A machine-learned model estimated all of the following values to approximate the stated functional; they are not calculations or measurements. Some random noise has been added.

For the trap binding energy (last interstitial only, all species neutral, positive if trapped) for interstitial Mo added to a single Ga3V defect in Si-I, the ML-estimated HSE06 value is 2.23 eV.
For the N_i defect at the YPb$_2$ (relaxed from COD 1523371)/Si(001) interface (remark: an idealized interface), ML-estimated r²SCAN gives the best-site segregation energy as -3.20 eV.
For a system consisting of the F(S)-Va(S) complex in zinc blende ZnS, the ML-estimated HSE06 binding energy (positive if they attract) (between neutral defects) is 1.3 eV.
The table lists the ML-estimated HSE06 binding energy Eb (> 0 is attractive) for neutral defects for a S_i-Hf_i pair in bixbyite In2O3 (Ia-3, No. 206) as 3.3 eV.
This section concerns Ru-terminated RuSi(111) covered first with 1/4 ML of C and then with Mo(110) (remark: this method has passed no lab check, and failed one on pairs that react), whose impurity-modified work of separation in ML-estimated r2SCAN+rVV10 is 3.9 J/m2.
ML-estimated r²SCAN | an extra Ta atom between lattice sites where VSi$_2$ meets Ge(110) (remark: an idealized interface) | dopant segregation energy (positive if the dopant prefers the semiconductor interior to every interface site) | about -3.7 eV
Based on ML-estimated HSE06, the E$_{bind}$ for neutral defects (positive means attraction) for the (W$_\text{Ge}$–Zn$_\text{i}$) defect complex in diamond-cubic germanium (Fd$\bar{3}$m) is estimated at 1.6 eV.
For the Li/Si(111) heterointerface hosting interstitial Fe (remark: an idealized interface), the ML-estimated r²SCAN segregation energy (minimum dopant energy over interface sites minus its energy within the semiconductor) is -0.9 eV.
Note on a single Ti interstitial at the boundary between SiGe(001) and a film of Ni$_2$Si (Co2Si type) (remark: an idealized interface): minimum segregation energy (interface minus semiconductor interior, at the most favourable site) with ML-estimated r²SCAN is -2.42 eV.
The ML-estimated HSE06 E_bind (neutral defects, energy cost of separating the pair) for a defect pair of a Pt interstitial and Bi at a substitutional site in diamond cubic silicon is 0.31 eV.
For a Hf(Ge)-Sb(Ge) pair in zinc-blende GeSi (an ordered alloy), the binding energy (positive if they attract) (between neutral defects) expected from ML-estimated HSE06 is about 0.4 eV.
Entry for the vacancy-dopant cluster Be3SeV in Ge (germanium): ML-estimated HSE06 total association energy (energy released when the vacancy and all dopants come together, all species neutral) = 4.0 eV.
Property: best-site segregation energy; system: Bi at a site normally held by Ge placed at the Y$_5$Si$_3$-on-Ge(001) interface (remark: an idealized interface); ML-estimated r²SCAN value: about -1.71 eV.
Density functional theory with ML-estimated r²SCAN puts the segregation energy (best interface site versus semiconductor bulk, negative values favour pile-up) for P on a host lattice site at the Si(001) face beneath a layer of Nb$_3$Ge (A15) (remark: an idealized interface) at about -0.6 eV.
